Task: estimate the ML-r²SCAN, against HSE06's band edges result for the Fe$_\text{Ge}$ defect in GeC (P6$_3$mc).
Answer: defect's deepest level, from the nearer band edge 0.99 eV

Q: What does ML-r²SCAN+U and HSE06 give for LaCrSbMoO8 (Pm)?
A: The ionic permittivity is 13.3.

Q: What does ML-r²SCAN+rVV10 give for AgZn$_2$GaO$_4$ (I-42m)?
A: The Debye temperature of the mean phonon frequency is 589 K.

Task: estimate the ML-r2SCAN result for RbLiF$_2$ (C2/c).
Answer: electron density of states mass 0.57 m_e